Estimated by a model fitted to DFT

surrogate r2SCAN+rVV10 gives chalcopyrite CuAlTe2(001) with a trigonal MgCl2(0001) overlayer a separation work of 0.11 J/m^2.
surrogate r2SCAN+rVV10 gives Fd-3m LaRh2(111) on Cmcm CaAg(010) a separation work of 1.86 J/m^2.